Estimates from a network trained on simulations for known or invented materials:

Task: estimate the ML-r2SCAN result for Ta2Ru2SnTe in I-42d, No. 122.
Answer: static dielectric constant 30

Q: What does ML-r2SCAN+rVV10 give for La5Zn2In3Cu5Rh5 in P-62m, No. 189?
A: The shear modulus G is 27 GPa.